ML estimates.

CaNiInOF5 [Cmm2] by ML-HSE06 -> predicted VBM–CBM gap 4.0 eV